Surrogate-model predictions

Compound, Theory, Remark, Ideal work of separation (W_sep) [J/m2]
monoclinic NdSe2(100) covered by α2-Ti3Al(10-10), surrogate r2SCAN+rVV10, this method failed a lab check: work of separation, 2.2
cubic Mo3Ga(110) covered by bcc Cs(110), surrogate r2SCAN+rVV10, -, 1.1